Within ML-r²SCAN+rVV10, P6222 NbGe2(0001) on Pm-3m LaPt3(111) (remark: this method failed a lab check) is found to have a work of separation of 3.16 J/m².
P6/mmm ZrB2(10-11) on Cc Cu2SnS3(010) was studied in ML-r²SCAN+rVV10 (remark: this method failed a lab check), where its work of separation equals 2.09 J/m².
Within ML-r²SCAN+rVV10, NbTe<sub>4</sub> (110) (P4/mcc) on a Mg<sub>3</sub>Nb<sub>6</sub>O<sub>11</sub> (10-10) (P-3m1) substrate (remark: this method failed a lab check) is found to have a work of separation of 1.16 J/m².
TiSe<sub>2</sub> (0001) (P-3m1) on a PbZrO<sub>3</sub> (100) (Pbam) substrate was studied in ML-r²SCAN+rVV10 (remark: this method failed a lab check), where its work of separation equals 0.32 J/m².
ZnSiAs<sub>2</sub> (100) (I-42d) on a Rh (111) (Fm-3m) substrate was studied in ML-r²SCAN+rVV10 (remark: this method failed a lab check), where its work of separation equals 2.91 J/m².
Within ML-r²SCAN+rVV10, V<sub>2</sub>AlC (0001) (P6<sub>3</sub>/mmc) on a C (111) (Fd-3m) substrate, fit 4 (remark: this method failed a lab check) is found to have a work of separation of 6.96 J/m².
CdCN<sub>2</sub> (01-12) (R-3m) on a TiO<sub>2</sub> (100) (P4<sub>2</sub>/mnm) substrate was studied in ML-r²SCAN+rVV10 (remark: this method failed a lab check), where its work of separation equals 0.62 J/m².
Within ML-r²SCAN+rVV10, Nb<sub>4</sub>AlC<sub>3</sub> (0001) (P6<sub>3</sub>/mmc) on a Sm<sub>2</sub>O<sub>2</sub>Se (01-11) (P-3m1) substrate (remark: this method failed a lab check) is found to have a work of separation of 1.71 J/m².